Surrogate-model predictions for known or invented materials (not calculations).

With ML-r²SCAN+U, we obtain for BaNi(SnO4)2 [P-1, #2] (at 300 K) a median mean free path (MFP) of heat-conducting phonons of 19 nm.

Calculations on K5Ni6O12 [P1, #1] (at 300 K) with ML-r²SCAN+U yield a median mean free path (MFP) of heat-conducting phonons of 11 nm.

With ML-r²SCAN, we obtain for InIrS3 [C2/m, #12] (at 300 K) a median mean free path (MFP) of heat-conducting phonons of 103 nm.

With ML-r²SCAN, we obtain for BaBiS(AsS4) [P-1, #2] (at 300 K) a median mean free path (MFP) of heat-conducting phonons of 23 nm.

Calculations on AgHoTe2 [R-3m] (at 300 K) with ML-r²SCAN+rVV10 yield a median mean free path (MFP) of heat-conducting phonons of 8 nm.

With ML-r²SCAN+U, we obtain for Hg3NiO4 [R-3, #148] (at 300 K) a median mean free path (MFP) of heat-conducting phonons of 19 nm.

With ML-r²SCAN+U, we obtain for Ni2FePtO6 [R3, #146] (at 300 K) a median mean free path (MFP) of heat-conducting phonons of 70 nm.

With ML-r²SCAN, we obtain for Ca4Sm4Ge2PtO16 [P-6c2] (at 300 K) a median mean free path (MFP) of heat-conducting phonons of 6 nm.

Calculations on Ca5In2Si2N8 [Pbcn, #60] (at 300 K) with ML-r²SCAN yield a median mean free path (MFP) of heat-conducting phonons of 30 nm.

With ML-r²SCAN+U, we obtain for Sr2Ti3O8 [Cmmm] (at 300 K) a median mean free path (MFP) of heat-conducting phonons of 2.4 nm.

With ML-r²SCAN+U, we obtain for GaCrGeO6 [P4_2nm, #102] (at 300 K) a median mean free path (MFP) of heat-conducting phonons of 29 nm.

Calculations on Au2Tl2Te3S [C2, #5] (at 300 K) with ML-r²SCAN yield a median mean free path (MFP) of heat-conducting phonons of 8 nm.

Calculations on BaDyIn2Fe2O7 [R3c, #161] (at 300 K) with ML-r²SCAN+U yield a median mean free path (MFP) of heat-conducting phonons of 17 nm.

With ML-r²SCAN, we obtain for K2TlVO4 [P-6m2, #187] (at 300 K) a median mean free path (MFP) of heat-conducting phonons of 3.0 nm.

Calculations on SrGeOF4 [Pbcm, #57] (at 300 K) with ML-r²SCAN yield a median mean free path (MFP) of heat-conducting phonons of 11 nm.

With ML-r²SCAN, we obtain for Na2MgSnSe4 [I-42m, #121] (at 300 K) a median mean free path (MFP) of heat-conducting phonons of 5 nm.

With ML-r²SCAN+rVV10, we obtain for MgCaTe2 [P2_1, #4] (at 300 K) a median mean free path (MFP) of heat-conducting phonons of 32 nm.

With ML-r²SCAN, we obtain for Sr5Ge2N6 [C2/c, #15] (at 300 K) a median mean free path (MFP) of heat-conducting phonons of 2.3 nm.

Calculations on ZrSiSeS3 [Pmn21] (at 300 K) with ML-r²SCAN+rVV10 yield a median mean free path (MFP) of heat-conducting phonons of 46 nm.

With ML-r²SCAN+rVV10, we obtain for MgS2O6F2 (magnesium fluorosulfate) [P-3, #147] (at 300 K) a median mean free path (MFP) of heat-conducting phonons of 9 nm.

With ML-r²SCAN, we obtain for RbY4CuSe3S4 [I23, #197] (at 300 K) a median mean free path (MFP) of heat-conducting phonons of 27 nm.

Calculations on NbFePHO7 [Pmn2_1, #31] (at 300 K) with ML-r²SCAN yield a median mean free path (MFP) of heat-conducting phonons of 25 nm.

Calculations on CsK2P [Fm-3m, #225] (at 300 K) with ML-r²SCAN yield a median mean free path (MFP) of heat-conducting phonons of 5 nm.

With ML-r²SCAN, we obtain for TiGeO4 [I-4m2, #119] (at 300 K) a median mean free path (MFP) of heat-conducting phonons of 46 nm.